Estimated by a model fitted to DFT

estimated HSE06 predicts that the vacancy–Cu complex (V$_{\mathrm{O}}$–Cu$_{\mathrm{i}}$) in theta-aluminium oxide (C2/m, #12) (remark: shallow levels aren't counted) has a (0/−) charge transition level above the VBM of 6.12 eV.